Task: estimate the ML-DFT (r2SCAN) result for the GaN(000-1)/Pt5Ga3 interface.
Answer: areal energy density of the interface 1.13 J/m^2

Q: What does ML-DFT (r2SCAN) give for the H-terminated diamond(111)/Sb interface?
A: The areal energy density of the interface is -0.58 J/m^2.